Estimated by a model fitted to DFT

α-Al2O3, Se on O's site next to interstitial K by ML-HSE06 -> complex binding energy for total charge +3 -0.43 eV
monoclinic HfO2 [P21/c], Ba occupying one Hf site as a nearest neighbour of a single K interstitial by ML-estimated HSE06 (remark: shallow levels aren't counted) -> ε(+1/-1) above the valence band maximum 1.39 eV
diamond cubic Si, Cd on Si's site next to interstitial F by estimated HSE06 -> equilibrium binding energy at mid-gap 1.12 eV